Approximate values from a learned model.

With ML-r2SCAN+rVV10, we obtain for the P31c Si3N4(10-10)/I-42d AgGaTe2(110) interface (remark: this method failed a lab check) a W_sep of 1.2 J m⁻².